Approximate values from a learned model for materials that may not exist (not calculations).

Q: What does ML-r2SCAN+U give for Rb₂Cs₄Co₂O₅ [#136]?
A: The estimated electronic band gap is 2.06 eV.

Task: estimate the ML-r2SCAN result for amorphous SiO₂/HfO₂ with a mixed-oxide dipole layer (50% In, 50% Mg, 10.9×10¹⁴ cations/cm²) (remark: a learned potential made the glass; this method failed a lab check; the HfO2 is largely crystalline).
Answer: gate threshold voltage shift -0.270 V

Q: What does ML-r2SCAN+rVV10 give for La₂Au₂Bi [#127]?
A: The shear elastic modulus is 23.5 GPa.

Task: estimate the ML-r2SCAN+rVV10 result for a scandium(0001) coating on W-terminated tungsten carbide-type tungsten carbide (0001) (remark: this method failed a lab check).
Answer: work of separation 3.81 J/m2

Task: estimate the ML-HSE06 result for Y9Sb14Te5Se6 [P1].
Answer: estimated electronic band gap 0.00 eV

Task: estimate the ML-r2SCAN+rVV10 result for RuBrCl₂ [#40].
Answer: E_form -0.66 eV per atom

Task: estimate the ML-r2SCAN result for a solid solution of sulfur in platinum at a temperature of 600 K.
Answer: GB segregation free energy -1.21 eV

Task: estimate the ML-r2SCAN+rVV10 with HSE06 band edges result for SrPd₅(0001) (P6/mmm) deposited on scandium phosphate (110) (I4₁/amd) (remark: this method failed a lab check).
Answer: barrier height ΦBn 2.11 eV